Task: estimate the ML-r2SCAN result for largely disordered V3La on amorphous ZrO2 with 4.5 O/nm² between them (remark: a learned potential made the glass; this method failed a lab check).
Answer: eWF 3.45 eV

Q: What does ML-r2SCAN give for Mo$_{3}$Hf on top of amorphous ZrO$_{2}$ (remark: a learned potential made the glass; this method failed a lab check)?
A: The eWF is 3.90 eV.

Q: What does ML-r2SCAN give for Tl$_{3}$Ir on top of amorphous Al$_{2}$O$_{3}$ (remark: a learned potential made the glass; this method failed a lab check)?
A: The eWF is 3.78 eV.

Task: estimate the ML-r2SCAN result for largely disordered HfPb on amorphous ZrO2 (remark: a learned potential made the glass; this method failed a lab check).
Answer: eWF 3.59 eV

Q: What does ML-r2SCAN give for MnZr on top of amorphous HfO$_{2}$, interfacial oxygen 4.5 nm⁻² (remark: a learned potential made the glass; this method failed a lab check)?
A: The eWF is 3.62 eV.

Q: What does ML-r2SCAN give for CoTi on top of amorphous ZrO$_{2}$ (remark: a learned potential made the glass; this method failed a lab check)?
A: The eWF is 3.85 eV.

Task: estimate the ML-r2SCAN result for largely disordered CaNb on amorphous ZrO2 (remark: a learned potential made the glass; this method failed a lab check).
Answer: eWF 3.50 eV

Task: estimate the ML-r2SCAN result for crystalline ZrC on top of amorphous ZrO$_{2}$, interfacial oxygen 4.5 nm⁻² (remark: a learned potential made the glass; this method failed a lab check).
Answer: eWF 3.53 eV

Task: estimate the ML-r2SCAN result for AgV on top of amorphous HfO$_{2}$, interfacial oxygen 4.5 nm⁻² (remark: a learned potential made the glass; this method failed a lab check).
Answer: eWF 4.30 eV

Q: What does ML-r2SCAN give for the interface between crystalline Zr3MnC4 and a-Al2O3 (remark: a learned potential made the glass; this method failed a lab check)?
A: The eWF is 3.97 eV.

Q: What does ML-r2SCAN give for crystalline TaTiC2 on amorphous HfO2 (remark: a learned potential made the glass; this method failed a lab check)?
A: The eWF is 4.07 eV.

Task: estimate the ML-r2SCAN result for Fe$_{3}$Si on top of amorphous HfO$_{2}$ (remark: a learned potential made the glass; this method failed a lab check).
Answer: eWF 4.17 eV

Q: What does ML-r2SCAN give for TaBi on top of amorphous HfSiO$_{4}$ (remark: a learned potential made the glass; this method failed a lab check)?
A: The eWF is 4.39 eV.

Task: estimate the ML-r2SCAN result for Lu$_{3}$Ta on top of amorphous ZrO$_{2}$ (remark: a learned potential made the glass; this method failed a lab check).
Answer: eWF 3.58 eV

Task: estimate the ML-r2SCAN result for NbPt on top of amorphous HfO$_{2}$, interfacial oxygen 2 nm⁻² (remark: a learned potential made the glass; this method failed a lab check).
Answer: eWF 4.21 eV

Task: estimate the ML-r2SCAN result for crystalline Sn on top of amorphous HfSiO$_{4}$, interfacial oxygen 2 nm⁻² (remark: a learned potential made the glass; this method failed a lab check).
Answer: eWF 4.81 eV

Task: estimate the ML-r2SCAN result for AuLa on amorphous ZrO2 with 4.5 O/nm² between them (remark: a learned potential made the glass; this method failed a lab check).
Answer: eWF 3.58 eV

Task: estimate the ML-r2SCAN result for largely disordered Y$_{3}$Pt on top of amorphous HfSiO$_{4}$, interfacial oxygen 7 nm⁻² (remark: a learned potential made the glass; this method failed a lab check).
Answer: eWF 3.63 eV

Task: estimate the ML-r2SCAN result for crystalline ReZr on amorphous HfO2 (remark: a learned potential made the glass; this method failed a lab check).
Answer: eWF 3.62 eV

Task: estimate the ML-r2SCAN result for Y on top of amorphous Al$_{2}$O$_{3}$ (remark: a learned potential made the glass; this method failed a lab check).
Answer: eWF 3.43 eV

Task: estimate the ML-r2SCAN result for crystalline NbTiC$_{2}$ on top of amorphous ZrO$_{2}$, interfacial oxygen 2 nm⁻² (remark: a learned potential made the glass; this method failed a lab check).
Answer: eWF 4.50 eV

Task: estimate the ML-r2SCAN result for Ir$_{3}$Mg on top of amorphous HfO$_{2}$ (remark: a learned potential made the glass; this method failed a lab check).
Answer: eWF 4.00 eV

Q: What does ML-r2SCAN give for PdSn on top of amorphous HfO$_{2}$ (remark: a learned potential made the glass; this method failed a lab check)?
A: The eWF is 4.41 eV.

Task: estimate the ML-r2SCAN result for Ru$_{3}$Nb on top of amorphous Al$_{2}$O$_{3}$ (remark: a learned potential made the glass; this method failed a lab check).
Answer: eWF 4.32 eV

Q: What does ML-r2SCAN give for largely disordered Pd$_{3}$Ir on top of amorphous HfO$_{2}$, interfacial oxygen 7 nm⁻² (remark: a learned potential made the glass; this method failed a lab check)?
A: The eWF is 6.21 eV.

Q: What does ML-r2SCAN give for crystalline Zr$_{3}$NbN$_{4}$ on top of amorphous HfO$_{2}$, interfacial oxygen 2 nm⁻² (remark: a learned potential made the glass; this method failed a lab check)?
A: The eWF is 3.96 eV.

Task: estimate the ML-r2SCAN result for Cr$_{3}$Ni on top of amorphous ZrO$_{2}$ (remark: a learned potential made the glass; this method failed a lab check).
Answer: eWF 4.17 eV

Q: What does ML-r2SCAN give for SrLu on top of amorphous HfO$_{2}$ (remark: a learned potential made the glass; this method failed a lab check)?
A: The eWF is 3.23 eV.

Task: estimate the ML-r2SCAN result for N3Rh on amorphous ZrO2 (remark: a learned potential made the glass; this method failed a lab check).
Answer: eWF 4.26 eV

Task: estimate the ML-r2SCAN result for AgAu on amorphous Al2O3 (remark: a learned potential made the glass; this method failed a lab check).
Answer: eWF 4.45 eV

Q: What does ML-r2SCAN give for Ru$_{3}$Ti on top of amorphous HfO$_{2}$ (remark: a learned potential made the glass; this method failed a lab check)?
A: The eWF is 4.16 eV.

Q: What does ML-r2SCAN give for crystalline TaAg on top of amorphous HfSiO$_{4}$ (remark: a learned potential made the glass; this method failed a lab check)?
A: The eWF is 4.11 eV.